Surrogate-model predictions for known or invented materials (not simulated directly).

[ML-r²SCAN] Ga10Gd4Sr5Y6 (Cmmm): lowest plasmon frequency = 12.3 eV
[ML-r²SCAN] Rh6V2Zr (C2/m): density of states at the Fermi energy = 0.80 per eV per atom